Estimated by a model fitted to DFT

Within ML-predicted HSE06, Mo on Ga's site next to Sr on Ga's site in β-Ga2O3 (C2/m) is found to have a binding energy of the complex (Fermi level at the conduction band minimum, > 0 is attractive) of 0.05 eV.